Approximate values from a learned model for materials that may not exist (not simulated directly).

Calculations on Fddd TiGe2(010) on P42/mnm FeGa3(101) with ML-r2SCAN+rVV10 with HSE06 band edges (remark: this method failed a lab check) yield an n-SBH of 0.34 eV.

Calculations on In<sub>3</sub>TeCl<sub>7</sub> in Cm with ML-evGW0 yield a predicted energy gap of 4.14 eV.